Machine-learned estimates follow: all values approximate what the named method would give, and none is a calculation or measurement. Some random noise has been added.

At the estimated HSE level, the pairing energy (energy released on pairing) for neutral pair from neutral constituents for the Sr-Ni pair (Sr_{Si}–Ni_{i}) in diamond cubic silicon (Fd-3m) is 2.0 eV.
Going by estimated HSE, the binding energy (energy released when two neutral defects form a neutral pair) for an extra iron atom on the monolayer paired with vanadium substituting for W at nearest-neighbour distance in ML WS2 should be 2.08 eV.
In estimated r2SCAN+rVV10, the work of separation (relaxed separated slabs minus the joined interface, per unit area, with the impurity on its preferred side) associated with an interface holding chlorine at 11.7 atoms per nm² between Bi(0001) and Al2O3(0001) (corundum structure) (remark: this method failed a lab check: a work of adhesion's change between two substrates) is about 0.8 J/m2.
According to estimated r2SCAN+rVV10, the relaxed work of separation (impurity left on the energetically preferred surface) for Sn(100) on Pd2Si(11-21) (Fe2P structure) with 2.8 atoms/nm² of nitrogen trapped beneath the film (remark: this method has passed no lab check, and failed one on pairs that react) equals about 1.99 J/m2.
For the relaxed work of separation of Cu(111) deposited over nitrogen at a coverage of 1/4 ML on N-terminated TaN(0001) (tungsten carbide structure) (remark: not checked against measurements), estimated r²SCAN yields 1.8 J/m2.
Within the estimated r²SCAN approximation, the interfacial dopant segregation energy for an interface between ScGe and Si(100) containing substitutional magnesium on the Si site (remark: an idealized interface) takes the value -2.50 eV.
Within estimated HSE, the pair binding strength (energy by which the neutral pair lies below its separate neutral constituents) for the 1NN complex of a single hydrogen atom replacing S with one palladium atom in place of a host W atom in ML WS2 comes to about 1.90 eV.
[estimated HSE] The Eb (positive if bound) for neutral pair from neutral constituents for interstitial Pt paired with Co replacing Ga in beta-Ga2O3 is 0.8 eV.
We consider the La(001)/B-terminated TiB2(0001) (aluminium diboride structure) stack with an amount of boron equivalent to 0.86 ML between the layers (remark: this method has passed no lab check, and failed one on pairs that react), for which the estimated r2SCAN+rVV10 impurity-modified work of separation is 4.2 J/m2.
